Output of a DFT surrogate for known or invented materials (not simulated directly):

ML-r2SCAN shifted to the HSE06 gap run on MgAsVO₆ (space group P4₂nm, #102) finished: refractive index along the c axis at 589 nm = 2.7